ML estimates for materials that may not exist (not simulated directly)

We ran ML-DFT (r2SCAN) on Cd2Fe6HgS12 (#62) and found that its bulk modulus is 49 GPa.
We ran ML-DFT (r2SCAN) on SiRh3 (#166) and found that its bulk modulus is 251 GPa.
We ran ML-DFT (r2SCAN) on Be2GeO4 (#82) and found that its bulk modulus is 153 GPa.
We ran ML-DFT (PBEsol) on Sr4CdZn3 (#25) and found that its bulk modulus is 27 GPa.
We ran ML-DFT (r2SCAN) on HfGeI3Cl3 (#146) and found that its bulk modulus is 8 GPa.
We ran ML-r2SCAN+rVV10 on Ni2GaS3 (#119) and found that its bulk modulus is 93 GPa.
We ran ML-DFT (r2SCAN) on Y4RuMg3 (#123) and found that its bulk modulus is 52 GPa.
When Ta5Al2Fe6SiN (P4/mmm) is calculated with ML-DFT (PBEsol), the bulk modulus is 252 GPa.